compound & space group & case & functional & remark & result \\
\hline
amorphous In40Ge26Sn20Zn14 oxide & - & - & ML-r2SCAN+rVV10 & a learned potential made the glass & per-atom formation energy -1.75 eV atom⁻¹ \\
amorphous yttrium zirconium oxide (Zr/(Y+Zr) = 0.35) & - & - & ML-r2SCAN+rVV10 & a learned potential made the glass & per-atom formation energy -3.77 eV atom⁻¹ \\
triclinic CaSi$_{2}$O$_{5}$ & - & N$_\text{O}$, growth conditions giving the lowest defect formation energy & ML-r2SCAN with HSE06 band edges & further charges may be stable & defect formation energy with E$_{F}$ halfway between the VBM and CBM 1.16 eV \\
AlAsSb (Sb fraction 0.9375)/AlP heterojunction, (001) orientation, at the in-plane lattice constant of GaSb & - & - & ML-HSE06 + SOC & this method failed a lab check & VBM of AlAs$_{0.0625}$Sb$_{0.9375}$ relative to AlP 0.55 eV \\
TaOsTe$_{4}$ & Pmn2$_{1}$ & - & ML-HSE06 & - & predicted bandgap energy 0.00 eV \\
Rb$_{2}$CaSnTe$_{4}$ & P2$_{1}$2$_{1}$2 & - & ML-r2SCAN+rVV10 & - & shear modulus of elasticity 10.4 GPa \\
LaN(100) on CsPbCl$_{3}$(100) & - & - & ML-r2SCAN+rVV10 with HSE06 band edges & - & VBM of LaN relative to CsPbCl$_{3}$ 0.08 eV \\
NiAs(10$\bar{1}$1) on a ScSi(111) substrate & - & - & ML-r2SCAN+rVV10 & this method failed a lab check & work of separation 2.58 J/m² \\
α-Mg$_{3}$N$_{2}$ & - & Li$_\text{Mg}$ & ML-r2SCAN with HSE06 band edges & further charges may be stable & ε(−1/0) − E$_{v}$ 0.84 eV \\
MgInSe$_{2}$ & P4/mmm & - & ML-r²SCAN & - & predicted bandgap energy 0.00 eV \\
a-Hf$_{0.6}$Ga$_{0.4}$O$_{1.8}$ on 1L WS$_{2}$ & - & - & ML-r2SCAN with hybrid band edges & a learned potential made the glass; this method failed a lab check & conduction band offset (CBO, Hf$_{0.6}$Ga$_{0.4}$O$_{1.8}$ relative to WS$_{2}$) 1.28 eV \\
amorphous SiO2/HfO2 with an oxide layer of Be & - & - & ML-r²SCAN & a learned potential made the glass; this method failed a lab check; the HfO2 is largely crystalline & V$_{th}$ shift 0.054 V \\
F in Ta at 450 K & - & - & ML-r²SCAN & - & grain boundary segregation free energy -1.48 eV \\
amorphous In57Zn32Ge11 oxide & - & - & ML-r²SCAN & a learned potential made the glass & dielectric constant κ (static) 14.5 \\
ZrMoSi & Amm2 & - & ML-r2SCAN, from the Fermi surface & - & ⟨ħω_p⟩ 2.45 eV \\
CdF$_{2}$(110) on a NbAs(103) substrate & - & - & ML-r2SCAN+rVV10 & this method failed a lab check & work of separation 1.09 J/m² \\